Estimates, from a fitted model

# ML-estimated bulk modulus B [GPa]; ML-estimated total thermal conductivity [W/(cm K)]; ML-estimated formation energy [eV/atom]; ML-estimated average atomic volume [Å³]
Rb4Hf2InBr15 (rubidium hafnium indium bromide) = 12.6, 0.0041, -1.75, 34
KCeZrS4 (potassium cerium zirconium sulfide) = 35.6, 0.014, -2.05, 26
Ta2Co2S2O11 = 73, 0.026, -2.00, 13.0
KNdO2 (space group R-3m) = 76, 0.041, -2.93, 17.6
MnAsSe3 = 32.6, 0.034, -0.42, 24
DySc2Si2 (dysprosium scandium silicide) = 86, 0.09, -0.88, 21
BaNa2Ca(VO4)2 = 63, 0.024, -2.79, 14.4
K2Hg(CO3)2 = 38.2, 0.013, -1.60, 14.3
Cr5Ir6Sn intermetallic = 255, 0.19, -0.21, 14.0
La0.21Sm0.79MnSi (lanthanum samarium manganese silicide) = 80, 0.027, -0.63, 20
Ga4SiC4 = 155, 0.10, 0.07, 12.4
PRh = 192, 0.15, -0.71, 13.8
Mo3Sb4.34Te2.66 = 99, 0.031, -0.20, 23
BaAl2W4 intermetallic = 119, 0.11, 0.00, 19.2
CaCo2N2 (calcium cobalt nitride) (space group I4/mmm, No. 139) = 104, 0.19, -0.50, 12.0
Cs5H7Pd = 10.6, 0.012, -0.30, 26